orthorhombic SnGa2Ca2 (Immm); ML-r²SCAN; electrical resistivity times electron MFP 19.5 ×10⁻¹⁶ Ω m²